# Predictions of a model fitted to DFT for possibly hypothetical materials (not simulated directly)

At the ML-r²SCAN level, monoclinic C<sub>14</sub>H<sub>12</sub>Fe<sub>2</sub>N<sub>2</sub>O<sub>6</sub> [P2<sub>1</sub>/c, #14] shows a shear modulus of 10.3 GPa.
At the ML-r²SCAN, quasi-harmonic to first order level, Ni12Ga3Si [P4/mmm] shows an average linear CTE at 300 K (r2SCAN) of 11.9 ×10⁻⁶ K⁻¹.
At the ML-r²SCAN level, Sr2Al3 [Cmcm] shows a shear modulus of 23.7 GPa.
According to ML-r²SCAN, CaTlC [P4/nmm] has a shear modulus of 25.8 GPa.